Surrogate-model predictions

formula; theory; remark; interfacial work of separation [J m⁻²]
CoSi₂(111) (Fm-3m)/Ca(100) (Fm-3m) stack; estimated r2SCAN+rVV10; -; 2.52
SrRuO₃(010) (Pnma)/HfIr₃(100) (Pm-3m) stack; estimated r2SCAN+rVV10; -; 4.69
Cmcm NbB(001) on I41/amd WB(001); estimated r2SCAN+rVV10; -; 4.4
P-62m TaN(10-10) on P63/mmc Co(10-10); estimated r2SCAN+rVV10; -; 3.95
Li(110) on MgSiN2(100) (β-NaFeO2 structure); estimated r2SCAN+rVV10; this method failed its lab check; 1.7
P4/mmm NbRu(110) on Fd-3m YPt2(111); estimated r2SCAN+rVV10; -; 4.18
TmNiSb(110) (F-43m)/BaCu₂S₂(100) (Pnma) stack; estimated r2SCAN+rVV10; -; 1.91
Pt(111) deposited on zircon-structured ZrSiO₄(100); estimated r2SCAN+rVV10; this method failed a lab check: a work of adhesion's change between two substrates; 0.99